crystal; symmetry; method; remark; result
a-SiTaOxNy (Si:Ta = 72:28, O:N = 52:48); -; ML-r²SCAN with HSE06's shift; "a learned potential made the glass; this method failed a lab check"; predicted Tauc gap 3.62 eV
orthorhombic MnFeSb2O8; Cmmm; ML-r²SCAN+U; without LO-TO splitting; top optical phonon 770 cm⁻¹